Surrogate-model predictions

We ran ML-estimated r2SCAN+rVV10 on NaCl(110) on ZnGeP2(101) and found that its work of separation is 0.45 J/m². When P6/mmm TiB2(0001) on I4/mcm Ta2Si(211) is calculated with ML-estimated r2SCAN+rVV10, the work of separation is 5.03 J/m². We ran ML-estimated r2SCAN+rVV10 on Mo2C(010) on LaNi2(110) and found that its work of separation is 3.68 J/m². When Im-3m K(100) on Pnma ScAlO3(100) is calculated with ML-estimated r2SCAN+rVV10 (remark: this method failed a lab check: work of separation), the work of separation is 0.66 J/m². When ThRh3(111) on BaZnO2(0001) is calculated with ML-estimated r2SCAN+rVV10 (remark: this method failed a lab check: work of separation), the work of separation is 2.09 J/m². When Ca(100) on NbGa3(001) is calculated with ML-estimated r2SCAN+rVV10, the work of separation is 2.15 J/m². When Cmcm YSi(111) on Fm-3m ZrN(100) is calculated with ML-estimated r2SCAN+rVV10, the work of separation is 1.45 J/m². When ZrW2(110) on CuBr(100) is calculated with ML-estimated r2SCAN+rVV10 (remark: this method failed a lab check: work of separation), the work of separation is 2.34 J/m².